intermetallic Cu₆Ga₂Al (Immm) by ML-DFT-r2SCAN => ε2 at 1.5 eV excluding the intraband (Drude) term 17.6